Calculated results with some random noise added

| Formula | Symmetry | Case | Method | Result |
|---|---|---|---|---|
| hexagonal GaN | - | first-neighbour pair formed by the C-on-Ga substitution and substitutional In on the Ga site | approximate HSE06 | ε(+2/+1) − E_V 0.54 eV |
| monoclinic ZrO2 | P21/c | Si on Zr's site next to a vacancy of O | approximate HSE06 | binding energy (Fermi level at the host's own trapped hole's level) 0.56 eV |
| w-AlN | - | Ti occupying one Al site adjacent to Be substituting for Al | approximate HSE06 | pair binding energy (Be_Al(-1) + Ti_Al(0) → Be_Al–Ti_Al(-1)) -0.39 eV |
| beta-Si3N4 | - | Mg on Si's site next to Ti on Si's site | approximate HSE06 | transition level for 0/-1 relative to the VBM 1.24 eV |
| zinc-blende InP | F-43m | substitutional Sn on the In site next to O on the P sublattice | approximate HSE06 | (+2/0) level measured from the valence band maximum 0.36 eV |
| m-HfO2 | - | C on O's site next to Ta on Hf's site | approximate HSE06 | defect-pair binding energy for C_O(+3) + Ta_Hf(+1) → C_O–Ta_Hf(+4) -0.37 eV |
| BAs | F-43m | vacancy-assisted Si on B sites (with V_B) in charge state -2, zinc-blende | approximate r2SCAN | energy barrier for diffusion (excluding formation) (in all three dimensions) 4.27 eV |
| silicon | - | Au replacing a Si atom next to Bi at a Si site | approximate HSE06 | binding energy with the Fermi level at the conduction band's bottom 0.95 eV |
| α-quartz SiO2 | - | nearest-neighbor pair of a Cu atom at an interstitial site and Ge substituting for Si | approximate HSE06 | binding energy for Ge_Si(0) + Cu_i(+2) → Ge_Si–Cu_i(+2) 0.59 eV |
| Si2N2O | Cmc21 | interstitial C atom in the -2 charge state, orthorhombic | approximate HSE06 | migration barrier (along [0 0 1]) 1.9 eV |
| zircon, ZrSiO4 | - | interstitial Al atom with charge +3 | approximate r2SCAN | migration enthalpy (along [0 0 1]) 0.28 eV |
| theta-Al2O3 | - | substitutional N on the O site immediately neighbouring the Mg-on-Al substitution | approximate HSE06 | transition level above valence band (+1/0) 1.32 eV |